Machine-learning estimates (not calculations).

Calculations on Co1 Mn4 Nb1 in F-43m with ML-r2SCAN meta-GGA yield a Drude plasma energy ħΩ_p of 1.90 eV.